Calculated results with some random noise added

| Compound | Space group | System | Functional | Binding energy (attraction positive) for Sc_Hf(0) + Zr_Hf(0) → Sc_Hf–Zr_Hf(0) [eV] |
|---|---|---|---|---|
| HfO2 | Pca21 | nearest-neighbour pair of Zr occupying one Hf site and Sc at a site normally held by Hf | approximate HSE06 | -0.01 |